Within ML-DD-RSH-CAM, Cr on Ca's site in Ba2Ca(BO3)2 (space group C2/m) (remark: further charges may be stable) is found to have an ε(−/0) − Ev of 6.64 eV.
Within ML-HSE, substitutional Ga on the C site in Al5C3N (space group P63/mmc) (remark: further charges may be stable) is found to have an ε(−/0) − Ev of 0.85 eV.
The H interstitial in La2Pd2O5 (space group P42/m) was studied in ML-DD-RSH-CAM (remark: further charges may be stable), where its ε(−/0) − Ev equals 2.96 eV.
Substitutional N on the O site in Sr3(BO3)P (space group P63/mmc) was studied in ML-r2SCAN with HSE06 band edges (remark: further charges may be stable), where its ε(−/0) − Ev equals 0.94 eV.
Within ML-r2SCAN with HSE06 band edges, substitutional As on the Te site in BaPdTeO6 (space group P312) (remark: further charges may be stable) is found to have an ε(−/0) − Ev of 1.28 eV.
Within ML-r2SCAN+rVV10 with HSE06 band edges, a S-on-Gd antisite defect in Gd(SH)3 (space group P63/m) (remark: further charges may be stable) is found to have an ε(−/0) − Ev of 1.32 eV.
As on P's site in LiAlP4O12 (space group Pbcn) was studied in ML-r2SCAN with HSE06 band edges (remark: further charges may be stable), where its ε(−/0) − Ev equals 5.42 eV.
C on N's site in MoN2 (space group P63/mmc) was studied in ML-HSE (remark: further charges may be stable), where its ε(−/0) − Ev equals 0.00 eV.
Substitutional In on the Sn site in zinc metastannate (space group R-3) was studied in ML-r2SCAN with HSE06 band edges (remark: further charges may be stable), where its ε(−/0) − Ev equals 1.01 eV.
Within ML-r2SCAN+rVV10 with HSE06 band edges, a Cu vacancy defect in SrScCuTeSe2 (space group Cmcm) (remark: further charges may be stable) is found to have an ε(−/0) − Ev of 0.00 eV.
Mg on Ga's site in GaAlSb2 (space group R3m) was studied in ML-HSE (remark: further charges may be stable), where its ε(−/0) − Ev equals 0.02 eV.
Substitutional Cl on the O site in silver sulphite (space group P21/c) was studied in ML-r2SCAN with HSE06 band edges (remark: further charges may be stable), where its ε(−/0) − Ev equals 2.17 eV.